Output of a DFT surrogate for possibly hypothetical materials (not first-principles results).

BiInTe in C2/m, (110) facet, from the bulk band edges; ML-hybrid DFT (HSE06); ionisation energy 4.97 eV
AgAlGeS₄ in P1, (101̄) facet, from the bulk band edges; ML-DFT (r2SCAN); ionisation energy 6.67 eV
Zr₃WN₆ in Cmc2₁, (110) facet, from the bulk band edges; ML-DFT (r2SCAN); ionisation energy 5.50 eV
BaSiN₂ in P2₁/c, (100) facet, from the bulk band edges; ML-DFT (r2SCAN); ionisation energy 1.93 eV
yttrium borate (YBO₃) in Cmcm, (100) facet, from the bulk band edges; ML-hybrid DFT (HSE06); ionisation energy 7.04 eV
ScNb2O2N3 in Cmcm, (001) surface, from the bulk band edges; ML-DFT (r2SCAN); ionisation energy 5.13 eV
NaCu₂O₄ in I4₁/a, (001) facet, from the bulk band edges; ML-DFT (r2SCAN); ionisation energy 5.88 eV
PNF2 in Cmc21, (130) surface, from the bulk band edges; ML-hybrid DFT (HSE06); ionisation energy 8.82 eV
titanyl nitrate (TiO(NO₃)₂) in P3₁, (202̄1) facet, from the bulk band edges; ML-hybrid DFT (HSE06); ionisation energy 9.64 eV
MgAl₆SiAs₈ in P4̄2m, (001) facet, from the bulk band edges; ML-DFT (r2SCAN); ionisation energy 5.13 eV
In₂SnS₄ in C2/m, (110) facet, from the bulk band edges; ML-hybrid DFT (HSE06); ionisation energy 5.10 eV
Tl4Ta2S11 in P-1, (11-1) surface, from the bulk band edges; ML-hybrid DFT (HSE06); ionisation energy 5.44 eV